Rough figures, taken from calculations and perturbed at random

Q: What does approximate hybrid DFT (HSE06) give for a lithium atom occupying an aluminum lattice site (LiAl) in corundum (Al2O3) (remark: the host may rearrange around Li_Al(+2); the host may rearrange around Li_Al(+1))?
A: The charge-state transition level (2+/+) under the CBM is 7.57 eV.